Estimates, from a fitted model

Columns: ML-estimated volume per atom [Å³ per atom]; ML-estimated melting point [K]; ML-estimated shear modulus [GPa]; ML-estimated Debye temperature [kelvin]; ML-estimated thermal conductivity [W/(cm K)]
La2AlInSb4 28.8 1375 29.1 230 0.075
monoclinic Li2Cu(CO3)2 (No. 14) 10.37 922 23.6 440 0.0275
C2Ce5Cl10Rb 26.4 1185 16.5 210 0.0097
LiS3I3Br 31.5 443 6.3 130 0.0083
LuGa4Ni 16.56 1135 48.7 300 0.292
K3Cu9S2Se6 20.0 995 17.1 210 0.0240
W6PrS8 18.42 1952 51 280 0.0218
SrBaCrNbO6 12.84 2408 96 500 0.0238
CuSbH5C2O4 10.92 555 11.1 280 0.0135
Ba3SnI2F8 21.8 1081 14.4 190 0.0088
SrAs2PtO8 13.66 1264 34.2 330 0.0273
CoCdH4N4O10 11.27 522 11.2 270 0.0140
Li7Si7Os2 14.81 1229 45.7 420 0.057
Gd6Ta4Si43 17.51 1459 72 460 0.111
BiSCl7 28.0 437 6.6 150 0.0068
orthorhombic Ca4TaFeO8 (No. 65) 12.57 2010 72 510 0.0237